ML-HSE06 + spin-orbit coupling predicts that Ge/In0.375Al0.625P on GaAs(001) (remark: this method failed a lab check) has a hole barrier from the first layer into the second of 1.38 eV. ML-r²SCAN gives N in Ni at 750 K a free energy of segregation to grain boundaries of -0.82 eV. ML-r²SCAN gives Ra2CuReSe6 (Fm-3m) an estimated band gap of 0.00 eV. ML-r²SCAN gives a (3 1 0) slab of Ti$_{2}$FeSi$_{2}$ (titanium iron silicide) (#127) a surface energy of 2.19 J/m2. ML-r²SCAN+rVV10 with HSE06 band edges predicts that C2/m In2Ge2O7(111) on Fd-3m Si(110), fit 3 has a valence offset (film less substrate) of -3.29 eV. ML-r²SCAN gives the a-SiO$_{2}$/a-HfO$_{2}$ heterostructure with a ternary oxide interlayer of 75 cation% B and 25 cation% Tl (remark: a learned potential made the glass; this method failed a lab check; the HfO2 is largely crystalline) a threshold shift of -0.649 V. ML-r²SCAN with HSE06 band edges predicts that the TiSb–3C-SiC(110) interface (remark: this method failed a lab check) has an electron barrier of 0.32 eV. ML-r²SCAN predicts that a (0 1 0) slab of MnPtB$_{3}$ (manganese platinum boride) (#63) has a work function of 5.01 eV.